Estimated by a model fitted to DFT

## Si, Ag_Si-Sn_Si complex
ML-hybrid DFT (HSE06) results
remark: shallow levels aren't counted
charge-state transition level (0/-1) under the CBM: 0.37 eV

## 4H-SiC, P_C-Pd_C complex
estimated hybrid DFT (HSE06) results
association energy (P_C^+1 + Pd_C^0 ⇌ (P_C-Pd_C)^+1, isolated defects minus complex): 0.08 eV

## theta-Al2O3, Mg_Al-Sn_Al complex
surrogate hybrid DFT (HSE06) results
association energy (Mg_Al^-1 + Sn_Al^+1 ⇌ (Mg_Al-Sn_Al)^0, isolated defects minus complex): 0.59 eV

## ZnTe [F-43m], O on Te's site next to interstitial Li
ML-predicted hybrid DFT (HSE06) results
association energy (neutral defects, isolated defects minus complex): 0.17 eV

## 2H-WSe2, Cr_i-Na_i complex
ML-estimated hybrid DFT (HSE06) results
association energy (Cr_i^+1 + Na_i^+1 ⇌ (Cr_i-Na_i)^+2, isolated defects minus complex): -0.29 eV

## monoclinic HfO2, As_O-Y_Hf complex
estimated hybrid DFT (HSE06) results
remark: shallow levels aren't counted
charge-state transition level (+2/+1) referenced to the VBM: 2.34 eV

## cubic BAs [No. 216], Si_As-N_i complex
surrogate hybrid DFT (HSE06) results
association energy (neutral defects, isolated defects minus complex): 1.5 eV

## InP, Al_In-Cr_i complex
surrogate hybrid DFT (HSE06) results
association energy (Al_In^0 + Cr_i^0 ⇌ (Al_In-Cr_i)^0, isolated defects minus complex): 0.11 eV